Estimated by a model fitted to DFT

ceria (CeO2) (space group Fm-3m), V_O-V_O complex by surrogate HSE06 (remark: shallow levels aren't counted) → CBM-referenced depth of ε(+3/+2) 1.01 eV
cubic Sc2O3 (space group Ia-3), Ni occupying one Sc site as a nearest neighbour of a single N atom replacing O by ML-estimated HSE06 (remark: shallow levels aren't counted) → +3/+2 ionization level above the VBM 1.35 eV
zinc-blende ZnTe, Co in interstitial configuration, q = 0 by ML-estimated HSE06 → diffusion barrier 0.31 eV
baddeleyite-type HfO2, substitutional La on the Hf site in the first coordination shell of a single Se atom replacing O by surrogate HSE06 (remark: shallow levels aren't counted) → +1/-1 ionization level above the VBM 2.15 eV
diamond cubic Si, interstitial Co next to interstitial F by estimated HSE06 → binding energy (Fermi level at mid-gap) 0.48 eV
c-In2O3, 1NN complex of one Fe atom in place of a host In atom with S on the O sublattice by estimated HSE06 → binding energy (attraction positive) for Fe_In(0) + S_O(0) → Fe_In–S_O(0) 0.37 eV
wurtzite AlN (space group P63mc), nearest-neighbour pair of La at a site normally held by Al and one Li atom in place of a host Al atom by ML-estimated HSE06 → binding energy (positive if they attract) (La_Al(0) + Li_Al(-2) → La_Al–Li_Al(-2)) 0.27 eV
HfZrO4 (space group Pc), Li occupying one Hf site paired with a single K atom replacing Hf at nearest-neighbour distance, an ordered alloy by surrogate HSE06 (remark: shallow levels aren't counted) → E(-4/-6) − E_VBM 2.63 eV
rock-salt TiN, Sn_N bound to a nearest-neighbour N vacancy by estimated r2SCAN → rate-limiting migration barrier 4.07 eV
hexagonal La2O3, nearest-neighbor pair of Y in place of one La atom and C replacing an O atom by ML-HSE06 → neutral complex dissociation energy 0.38 eV
Ga2O3 (space group C2/m), W on interstitial sites carrying total charge +3, β-phase by surrogate r2SCAN → activation energy for migration 1.43 eV
cubic BN, Ta occupying one B site next to the Na_i defect by ML-predicted HSE06 (remark: shallow levels aren't counted) → E(0/-1) − E_VBM 5.29 eV
zircon, ZrSiO4, nickel substituting for silicon next to interstitial nitrogen by ML-HSE06 → neutral-state association energy 2.59 eV
HfSiO4 (space group I41/amd), interstitial Cl next to interstitial H by estimated HSE06 → stabilization energy of the pair in Cl_i(+1) + H_i(+1) → Cl_i–H_i(+2) 0.07 eV
4H-SiC, As_Si-Fe_i complex by ML-predicted HSE06 → defect-pair binding energy for As_Si(+1) + Fe_i(0) + e⁻ → As_Si–Fe_i(0) 0.13 eV
θ-Al2O3, nearest-neighbour configuration of substitutional Zr on the Al site and Mn at an interstitial site by ML-HSE06 (remark: shallow levels aren't counted) → transition level above valence band (+2/+1) 3.5 eV